{"formula": "amorphous SiO2/HfO2 gate stack with 75% Ag–25% Ta oxide dipole layer", "xc": "ML-DFT (r2SCAN)", "remark": "a learned potential made the glass; this method failed a lab check; the HfO2 is largely crystalline", "ΔVth [V]": -0.857}
{"formula": "Ti4Ge3N", "sg": "R-3m", "case": "(01-12)-oriented surface", "xc": "ML-BEEF-vdW, on RPBE's structures", "adsorption energy ΔE_O calculated with the BEEF-vdW functional [eV]": -1.25}
{"formula": "Mg2BiC", "sg": "Imma", "case": "(011)-oriented surface", "xc": "ML-r²SCAN+rVV10", "surface formation energy [J/m²]": 0.67}
{"formula": "SrLuCuSeS2", "sg": "Cmcm", "case": "neutral Lu vacancy defect, Lu-rich", "xc": "ML-DFT (r2SCAN)", "defect formation energy [eV]": 7.31}
{"formula": "film of TaSe3(10-1) on MgGeAs2(100)", "xc": "ML-r²SCAN+rVV10 with HSE06 band edges", "remark": "this method failed a lab check", "n-SBH [eV]": 0.98}
{"formula": "Sr2AlZnCu4Pd4", "sg": "P3", "xc": "ML-DFT (r2SCAN)", "plasma frequency [eV]": 4.36}
{"formula": "a-Sn56Zn19S13Ge12", "xc": "ML-DFT (r2SCAN)", "remark": "a learned potential made the glass", "ε(0)": 27.1}
{"formula": "P4/nmm BiOCl(001) on R-3m SrZrN2(10-14)", "xc": "ML-r²SCAN+rVV10 with HSE06 band edges", "valence band lineup (BiOCl measured from SrZrN2) [eV]": -3.47}
{"formula": "HfVPd2", "sg": "P-6m2", "xc": "ML-DFT (r2SCAN)", "plasma frequency [eV]": 2.86}
{"formula": "film of LaCu2(0001) on Y2O3(110)", "xc": "ML-r²SCAN+rVV10 with HSE06 band edges", "remark": "this method failed a lab check", "n-SBH [eV]": 1.47}
{"formula": "CoBiVO5", "sg": "C2/m", "case": "(110)-oriented surface", "xc": "ML-DFT (r2SCAN)", "IP [eV]": 5.25}
{"formula": "Ti2FeCoPd2S8", "sg": "P-1", "xc": "ML-DFT (r2SCAN)", "heat of formation [eV atom⁻¹]": -0.88}
{"formula": "β-Al0.75Ga1.25O3/β-Al1.5Ga0.5O3 on β-Ga2O3(001)", "xc": "an ML model of a dielectric-dependent hybrid+SOC", "remark": "this method failed a lab check", "conduction band lineup (β-Al1.5Ga0.5O3 measured from β-Al0.75Ga1.25O3) [eV]": 0.64}
{"formula": "RuAl(110)/Ca-terminated orthorhombic perovskite-structured CaSnO3(010) stack", "xc": "ML-r²SCAN+rVV10", "remark": "this method failed a lab check", "work of separation [J/m²]": 1.12}
{"formula": "HfCu2Ga3", "sg": "Cmmm", "xc": "ML-DFT (r2SCAN)", "shear modulus [GPa]": 63}
{"formula": "Mn4La11", "sg": "P-1", "case": "La and Mn on each other's sites, charge: 0", "xc": "ML-DFT (r2SCAN)", "antisite pair formation energy (nearby sites) [eV]": 1.11}
{"formula": "Ca3Y2Sb4", "sg": "C2221", "case": "C substitutional on Sb, in the growth that favours it most", "xc": "ML-r²SCAN+rVV10 with HSE06 band edges", "remark": "further charges may be stable", "formation energy with the Fermi level at midgap [eV]": 2.14}
{"formula": "a-Si0.77Y0.17Al0.06O1.67N0.14", "xc": "ML-DFT (r2SCAN)", "remark": "a learned potential made the glass", "energy of formation [eV atom⁻¹]": -2.89}
{"formula": "KCeCuSe3", "sg": "Cmcm", "xc": "ML-hybrid DFT (HSE06)", "predicted band-gap energy [eV]": 1.53}
{"formula": "InAs1−xPx (x = 0.9375)/AlAs1−xSbx (x = 0.4375), coherently strained to (001)-oriented InP", "xc": "ML-HSE06+SOC", "remark": "this method failed a lab check", "conduction band lineup (AlAs0.5625Sb0.4375 measured from InAs0.0625P0.9375) [eV]": 0.60}
{"formula": "AgZnInTe3", "sg": "Cm", "xc": "ML-r²SCAN+rVV10", "remark": "without LO-TO splitting", "highest phonon wavenumber at q = 0 (without LO–TO splitting) [1/cm]": 188}
{"formula": "BaCa4La3As16Pd16", "sg": "Pmma", "case": "(012) surface", "xc": "ML-DFT (r2SCAN)", "surface formation energy [J/m²]": 0.84}
{"formula": "La5CoZn2", "sg": "Pbam", "case": "(010)-oriented surface", "xc": "ML-DFT (r2SCAN)", "vacuum work function [eV]": 2.75}
{"formula": "Sr3Ce2UN6", "sg": "C2/m", "case": "(20-1)-oriented surface", "xc": "ML-DFT (r2SCAN)", "surface formation energy [J/m²]": 0.84}